Surrogate-model predictions

Ca(001) on NbC(110) was studied in ML-predicted r²SCAN+rVV10 (remark: this method has passed no lab check, and failed one on pairs that react), where its work of separation equals 2.83 J/m2. Within ML-predicted r²SCAN+rVV10, Al₄CO₄(010) [Cmc2₁] deposited on TiO₂(100) [P4₂/mnm] is found to have a work of separation of 1.13 J/m2.